Estimates only: a machine-learned model predicted what each named method would give, and no value below is a calculation or measurement. Some random noise has been added.

The entry for the Nb(110)/TiO2-ended BaTiO3(001) (cubic perovskite structure) stack with 4.2 H atoms per square nanometre between the layers (remark: not checked against measurements) records the ML-estimated r2SCAN film-substrate work of separation (including relaxation, with the impurity remaining on the surface where it is more stable) as about 2.4 J/m2.
The binding energy that ML-estimated HSE06 assigns to the nearest-neighbour configuration of Mo at an interstitial site and an extra Zr atom between lattice sites in silicon (remark: all defects neutral) is 0.9 eV.
Within the ML-estimated HSE06 approximation, the binding energy (neutral pair relative to its separate neutral parts, positive if bound) for substitutional Cd on the Ge site and interstitial S on neighbouring sites in Ge takes the value 1.02 eV.
For reference, the ML-estimated HSE06 pair binding energy for the first-neighbour pair formed by the Re_Ge substitutional defect and Mg at a site normally held by Ge in Ge (Fd-3m) (remark: all defects neutral) is about 1.47 eV.
Question: For Li occupying one Ge site directly beside Ag on the Si sublattice in SiGe, ordered as zinc blende (the real alloy is random), what is the neutral binding energy (referenced to the two isolated neutral defects, positive if pairing is favoured) in ML-estimated HSE06? Answer: about 1.4 eV.
Turning to the Sb(0001)/Sr2TiO4(001) (K2NiF4 structure) interface with F impurities at 6.7e14 cm⁻² (remark: this method failed a lab check: a work of adhesion's change between two substrates), the ML-estimated r2SCAN+rVV10 relaxed interfacial work of separation amounts to about 0.6 J/m².
For a system consisting of O at a site normally held by Si directly beside the Si monovacancy in SiGe, ordered as zinc blende (the real alloy is random), the ML-estimated HSE06 neutral binding energy (referenced to the two isolated neutral defects, positive if pairing is favoured) is about 1.6 eV.
For a system consisting of one Se atom in place of a host Si atom and a single Ge vacancy side by side in SiGe, ordered as zinc blende (the real alloy is random) (remark: all defects neutral), the ML-estimated HSE06 defect-pair binding energy is about 1.8 eV.
